Surrogate-model predictions

Ba(110) on TiSi2(111) (C54 structure) by ML-r2SCAN+rVV10 (remark: this method has passed no lab check, and failed one on pairs that react) → work of separation W_sep 1.8 J/m²
Ni₂Si(100)–Zr(0001) interface by ML-r2SCAN+rVV10 (remark: this method has passed no lab check, and failed one on pairs that react) → work of separation W_sep 4.21 J/m²
BaPdS₂(010) (Cmcm)/Ca₃AsN(110) (Pnma) interface by ML-r2SCAN+rVV10 → work of separation W_sep 0.91 J/m²
Fm-3m ScSb(100) on Pnnm CaCl2(100) by ML-r2SCAN+rVV10 (remark: this method failed a lab check: work of separation) → work of separation W_sep 0.5 J/m²
AlTi₄N₃(0001) (P6₃/mmc)/ThTe(110) (Pm3̄m) interface by ML-r2SCAN+rVV10 → work of separation W_sep 2.71 J/m²
V₃B₄(110) (Immm)/MnSb(101̄0) (P6₃/mmc) interface by ML-r2SCAN+rVV10 → work of separation W_sep 2.47 J/m²
NiAl(110) (Pm3̄m)/Pb(111) (Fm3̄m) interface by ML-r2SCAN+rVV10 → work of separation W_sep 1.67 J/m²
LaRu₂(110) (Fd3̄m)/Ta₂C(011̄1) (P3̄m1) interface by ML-r2SCAN+rVV10 → work of separation W_sep 3.99 J/m²
Ti₈Se₃(001) (C2/m)/NbN(100) (Fm3̄m) interface by ML-r2SCAN+rVV10 → work of separation W_sep 2.55 J/m²
HfRu(100) (Pm3̄m)/WB(001) (I4₁/amd) interface by ML-r2SCAN+rVV10 → work of separation W_sep 5.6 J/m²
CrO₂(110) (P4₂/mnm)/VB(001) (Cmcm) interface by ML-r2SCAN+rVV10 → work of separation W_sep 3.37 J/m²
TbAs(100) (Fm3̄m)/Ir(111) (Fm3̄m) interface by ML-r2SCAN+rVV10 → work of separation W_sep 2.92 J/m²